Rough figures, taken from calculations and perturbed at random

Within approximate HSE06, substitutional fluorine on the oxygen sublattice next to lanthanum replacing a hafnium atom in monoclinic HfO2 (P21/c) is found to have an energy lowering upon pairing, F_O(+1) + La_Hf(-1) → F_O–La_Hf(0) of 0.02 eV.